At the ML-HSE06 + spin-orbit coupling level, ZnCdTe (87.5% Zn)/AlSb, strained to GaSb (110) (remark: this method failed a lab check) shows a valence band offset (Zn<sub>0.875</sub>Cd<sub>0.125</sub>Te relative to AlSb) of -0.42 eV.
According to ML-HSE06 + spin-orbit coupling, In<sub>0.3125</sub>Al<sub>0.1875</sub>Ga<sub>0.5</sub>N/AlGaN (56.25% Al), strained to AlN (0001) (remark: this method failed a lab check) has a valence band offset (In<sub>0.3125</sub>Al<sub>0.1875</sub>Ga<sub>0.5</sub>N relative to Al<sub>0.5625</sub>Ga<sub>0.4375</sub>N) of 0.77 eV.
According to ML-HSE06 + spin-orbit coupling, In0.1875Ga0.8125P/ZnS on GaP(001) (remark: this method failed a lab check) has a valence band offset (In<sub>0.1875</sub>Ga<sub>0.8125</sub>P relative to ZnS) of 1.12 eV.
According to ML-HSE06 + spin-orbit coupling, In0.375Al0.625As0.8125P0.1875/In0.9375Al0.0625P on InP(001) (remark: this method failed a lab check) has a valence band offset (In<sub>0.375</sub>Al<sub>0.625</sub>As<sub>0.8125</sub>P<sub>0.1875</sub> relative to In<sub>0.9375</sub>Al<sub>0.0625</sub>P) of 0.16 eV.
According to ML-HSE06 + spin-orbit coupling, In0.125Al0.875Sb/In0.625Al0.375As on AlAs0.375Sb0.625(001) (remark: this method failed a lab check) has a valence band offset (In<sub>0.125</sub>Al<sub>0.875</sub>Sb relative to In<sub>0.625</sub>Al<sub>0.375</sub>As) of 0.63 eV.
At the ML-HSE06 + spin-orbit coupling level, In<sub>0.875</sub>Ga<sub>0.125</sub>As<sub>0.4375</sub>P<sub>0.5625</sub>/InAlP (87.5% In), strained to InP (001) (remark: this method failed a lab check) shows a valence band offset (In<sub>0.875</sub>Ga<sub>0.125</sub>As<sub>0.4375</sub>P<sub>0.5625</sub> relative to In<sub>0.875</sub>Al<sub>0.125</sub>P) of 0.28 eV.
At the ML-HSE06 + spin-orbit coupling level, AlGaAs (68.75% Al)/GaAs, strained to Zn<sub>0.375</sub>Cd<sub>0.625</sub>Se (001) (remark: this method failed a lab check) shows a valence band offset (Al<sub>0.6875</sub>Ga<sub>0.3125</sub>As relative to GaAs) of -0.39 eV.
According to ML-HSE06 + spin-orbit coupling, SiGe (96.875% Ge)/GaAsSb (31.25% Sb), strained to Al<sub>0.8125</sub>Ga<sub>0.1875</sub>Sb (001) (remark: this method failed a lab check) has a valence band offset (Si<sub>0.03125</sub>Ge<sub>0.96875</sub> relative to GaAs<sub>0.6875</sub>Sb<sub>0.3125</sub>) of 0.31 eV.